Machine-learning estimates, not calculations

crystal & functional & remark & work of separation [J/m^2] \\
\hline
VTc(111)/cubic GeTe(111) & surrogate r²SCAN+rVV10 & this method failed a lab check: work of separation & 3.33 \\
Pm-3m SrMg(110) on P42/mnm CoGa3(001) & surrogate r²SCAN+rVV10 & - & 2.1 \\